Estimates, from a fitted model

# ML-estimated formation enthalpy [eV/atom]; ML-estimated mean atomic volume [Å³]; ML-estimated shear modulus [gigapascals]; ML-estimated melting point [K]; ML-estimated modulus of elasticity [GPa]
BiLa(GdO3)2 -3.1 15.65 53 2000 134
Sr0.06Ba0.94AsO5.5H4 -1.7 11.71 18.7 850 48.0
Na2GaB2Mo4S13 -0.9 19.73 22.4 1200 57
TmPS4 -1.2 22.5 20.4 1300 51
CsYbBr4 -2.1 37.0 7.2 960 19.0
Ga3WF15 -2.8 12.34 28.7 700 70
BaTe6O13 -1.4 16.22 20.7 1000 52
CeNiN2 -1.1 12.09 81 1900 213
TbBi3 -0.54 29.3 15.4 1100 42.5
rubidium tetrachloroplatinate -1.6 31.9 7.4 780 18.2
CrSr5O8 -2.9 15.33 43.6 1900 111
TeN2O8 -0.42 13.50 12.3 450 30.8
Cr0.3Mo5.7Pd6C -0.13 14.15 94 1700 255
Ce3Si11 [Immm] -0.46 18.50 59 1600 147
EuTlPF9 -3.1 15.43 13.8 730 35.6
HfBr -1.2 24.4 24.5 1500 63
Be2Re2As4O19 -1.7 13.73 26.6 950 64
FeSb -0.08 17.70 57 1300 144
Tb2Te3 -1.6 30.9 27.5 1800 69
SrMn3Pb3I2Cl18 -1.3 27.8 8.8 660 22.6
Cu12Nb4Se13 -0.51 21.0 24.8 1200 63
LiGe2 -0.19 18.57 27.5 850 66
ErBrO -3.3 20.0 27.4 1700 67
ZrOsCl8 -1.3 26.2 6.9 570 17.9